Estimated by a model fitted to DFT

We ran estimated r2SCAN+rVV10 on the P4$_{2}$/mnm MgF$_{2}$(110)/I$\bar{4}$2d AgAlTe$_{2}$(101) interface and found that its work of separation is 0.61 J/m².
We ran estimated r2SCAN+rVV10 on I4/mmm NbPd3(112) on Fm-3m HfO2(110) (remark: this method failed a lab check: work of separation) and found that its work of separation is 2.15 J/m².
We ran estimated r2SCAN+rVV10 on the C2/m Ta$_{2}$Te$_{3}$(20$\bar{1}$)/P6$_{3}$/mmc TiSe(10$\bar{1}$0) interface and found that its work of separation is 0.35 J/m².
We ran estimated r2SCAN+rVV10 on Li(110) in contact with CoSi$_{2}$(110) (fluorite type) (remark: this method has passed no lab check, and failed one on pairs that react) and found that its work of separation is 2.26 J/m².